Machine-learning estimates for real and hypothetical materials (not calculations)

Compound, Space group, Theory, Modulus of rigidity (G) [GPa]
orthorhombic ordered Sn0.125Si0.875, Cmcm, ML-r²SCAN+rVV10, 55
SrAlGa4, P4/mmm, ML-r²SCAN, 27.9